Values estimated by a neural network

We ran ML-r2SCAN+rVV10 on Sr2P7Cl [P21/m] (at 300 K) and found that its κ_lat (c axis) is 0.6 W m⁻¹ K⁻¹.

We ran ML-r2SCAN on Sr3RuIO9 [R-3] (at 300 kelvin) and found that its κ_lat (c axis) is 1.9 W m⁻¹ K⁻¹.